Machine-learning estimates for possibly hypothetical materials (not simulated directly).

We ran ML-HSE06, of the electrons alone, at long wavelengths on triclinic Ca₅Ta₆AgO₂₁ [P1, no. 1] and found that its birefringence is 0.162. When CaGaNbO5 [C2/c] is calculated with ML-hybrid DFT (HSE06), the birefringence is 0.079. When monoclinic Fr₃Cs₃Ba₄F₁₄ [P2₁/c, no. 14] is calculated with ML-r²SCAN, of the electrons alone, at long wavelengths, the birefringence is 0.004. When La2Sc4Zn3S12 [P21/c] is calculated with ML-DFT (r2SCAN), the birefringence is 0.065. When triclinic La₁₂Si₁₄Ge₅I₁₄ [P1̄, no. 2] is calculated with ML-r²SCANh, of the electrons alone, at long wavelengths, the birefringence is 0.511. We ran ML-hybrid DFT (HSE06) on orthorhombic K₂FeTiO₄ [Pca2₁, no. 29] and found that its birefringence is 0.040. When hexagonal La₄CaOS₆ [P6₃mc, no. 186] is calculated with ML-hybrid DFT (HSE06), the birefringence is 0.030. When triclinic ZnIn₂SeTe₃ [P1, no. 1] is calculated with ML-r²SCAN and r²SCAN+rVV10, the birefringence is 0.073. When monoclinic Ba₂NbN₃ [C2/c, no. 15] is calculated with ML-hybrid DFT (HSE06), the birefringence is 0.089. When GaMo4O8 [F-43m] is calculated with ML-r²SCAN and PBEsol+U, the birefringence is 0.017. When SrCdCl4 [Pnna] is calculated with ML-hybrid DFT (HSE06), the birefringence is 0.024. When triclinic BaSb₂O₂F₈ [P1̄, no. 2] is calculated with ML-r²SCAN and r²SCAN+rVV10, the birefringence is 0.050.